| Compound | Symmetry | Case | Functional | Remark | Result |
|---|---|---|---|---|---|
| Fe4Cu3 | R-3m | (11-20) surface | ML-BEEF-vdW, on RPBE's structures | - | energy of adsorption E<sub>ad</sub> of oxygen at the BEEF-vdW level -0.80 eV |
| Fd-3m Ti2C(100) on P63/mmc WS2(0001) | - | - | ML-r2SCAN+rVV10 | this method failed a lab check | ideal work of separation 1.13 J m-2 |
| Mn6 Si8 Ta5 | Pnma | (010) surface plane | ML-DFT (r2SCAN) | - | surface energy per unit area 2.15 J m-2 |
| Ga3 La1 O7 Sr1 | Cmm2 | oxygen vacancy, in the growth that favours it most | ML-r2SCAN with HSE06 band edges | further charges may be stable | defect formation energy E^f for a mid-gap Fermi level 0.29 eV |
| La1 Na1 Po2 | R-3m | - | ML-r2SCAN+rVV10 | - | estimated band-gap energy 1.54 eV |
| As1 Cs1 Pt1 | P2<sub>1</sub>/c | - | ML-DFT (r2SCAN) | - | electrical resistivity at 300 K 81 micro-ohm cm |
| Ag5Sr2O6 | P-31m | (0001) surface | ML-DFT (r2SCAN) | - | surface energy per unit area 0.51 J m-2 |
| GeSe2 | Fdd2 | Al on Ge's site | ML-r2SCAN+rVV10 with HSE06 band edges | further charges may be stable | (0/-) level relative to the valence band maximum 0.70 eV |
| In0.5Ga0.5As/Al0.3125Ga0.6875As0.1875Sb0.8125 on Ge0.875Sn0.125(110) | - | - | ML-HSE06 + SOC | this method failed a lab check | conduction band offset (Al<sub>0.3125</sub>Ga<sub>0.6875</sub>As<sub>0.1875</sub>Sb<sub>0.8125</sub> relative to In<sub>0.5</sub>Ga<sub>0.5</sub>As) 0.58 eV |
| BaTe<sub>2</sub>(101)/SiC<sub>2</sub>N<sub>4</sub>(110) stack | - | - | ML-r2SCAN+rVV10 with HSE06 band edges | - | valence band offset (BaTe<sub>2</sub> relative to SiC<sub>2</sub>N<sub>4</sub>) 2.25 eV |
| amorphous Sb36Ge4Te60 | - | - | ML-r2SCAN+rVV10 | a learned potential made the glass | formation energy 0.02 eV/atom |
| 1L WSi<sub>2</sub>N<sub>4</sub> contacted by TiN(100) | - | - | ML-r2SCAN+rVV10 with HSE06 band edges | this method failed a lab check | Schottky barrier height for electrons 0.08 eV |
| O1 Se3 Ti1 Zn1 | R-3m | (01-12) surface plane | ML-RPBE | - | RPBE adsorption energy of H -0.03 eV |
| F5 In1 Pd1 | I-43m | - | ML-DFT (r2SCAN) | - | E<sub>form</sub> -2.12 eV/atom |
| amorphous Hf86Lu14 oxynitride with 50% N | - | - | ML-r2SCAN with HSE06's shift | a learned potential made the glass; this method failed a lab check | estimated Tauc optical gap 3.22 eV |
| 1L BiOBr contacted by Bi(0001) | - | - | ML-r2SCAN+rVV10 | - | unrelaxed work of separation W<sub>sep</sub> 0.27 J m-2 |
| AlTaO<sub>4</sub>(010)/BaBiO<sub>3</sub>(10-1) stack | - | - | ML-r2SCAN+rVV10 with HSE06 band edges | - | valence band offset (AlTaO<sub>4</sub> relative to BaBiO<sub>3</sub>) -1.85 eV |
| ScH2 on Si(001), with segregated P | - | - | ML-r2SCAN with HSE06 band edges | this method failed a lab check | Schottky barrier height for electrons 0.14 eV |
| AgMg(110) on BN(110) (zinc blende type) | - | - | ML-r2SCAN+rVV10 | this method failed a lab check | ideal work of separation 0.89 J m-2 |
| N4Pd3 | P-1 | (013) surface | ML-DFT (r2SCAN) | - | surface energy per unit area 0.57 J m-2 |
| amorphous Zr65Co18Si11Hf6 oxide | - | - | ML-DFT (r2SCAN) | a learned potential made the glass | static dielectric constant 19.4 |
| 1L PdSe<sub>2</sub> contacted by TaSe<sub>2</sub> | - | - | ML-r2SCAN+rVV10 with HSE06 band edges | this method failed a lab check | Schottky barrier height for electrons 1.67 eV |
| Ge2 Nb3 | P4/mbm | - | ML-DFT (r2SCAN) | - | ħω_p 3.75 eV |
| Ba3 In2 Ir1 | C2/c | (010) surface plane | ML-DFT (r2SCAN) | - | r2SCAN-calculated adsorption energy E<sub>ads</sub> for CH<sub>3</sub> 0.25 eV |